Machine-learning estimates, not calculations

Formula; Symmetry; Case; Functional; Long-range migration barrier [eV]
ZrO2; P21/c; Cr in interstitial configuration with charge 0, monoclinic; surrogate r2SCAN; 2.39